Surrogate-model predictions for materials that may not exist (not first-principles results)

ML-r²SCAN predicts that Ca2InSi2 (space group Pbam) has a bulk modulus B of 52 GPa. ML-r²SCAN predicts that Si3Tc3Mo6As4Au2 (space group P4_2/n) has a bulk modulus B of 186 GPa. ML-r²SCAN gives Ti2Cu3PtO14 (space group P6_3mc) a bulk modulus B of 136 GPa. ML-r²SCAN+rVV10 predicts that NaLa3SnTe3 (space group I4132) has a bulk modulus B of 42.3 GPa.